{"compound": "GaMnTaO6", "space_group": "#33", "method": "ML-HSE06", "estimated band gap [eV]": 3.3}
{"compound": "TeSeO4", "space_group": "#86", "method": "ML-HSE06+D3", "estimated band gap [eV]": 4.5}
{"compound": "C13H10Cl2N2O", "space_group": "C2/c", "method": "ML-HSE06", "estimated band gap [eV]": 4.0}
{"compound": "ScNpSe4", "space_group": "#12", "method": "ML-HSE06", "estimated band gap [eV]": 0.8}
{"compound": "Gd2Ni2O5", "space_group": "C2/c", "method": "ML-HSE06", "estimated band gap [eV]": 3.6}
{"compound": "B16O41", "space_group": "#5", "method": "ML-HSE06", "estimated band gap [eV]": 4.9}
{"compound": "Al5Ga6WN13", "space_group": "#119", "method": "ML-HSE06", "estimated band gap [eV]": 3.0}
{"compound": "HfSnO4", "space_group": "#122", "method": "ML-G0W0 with spin-orbit coupling", "estimated band gap [eV]": 5.1}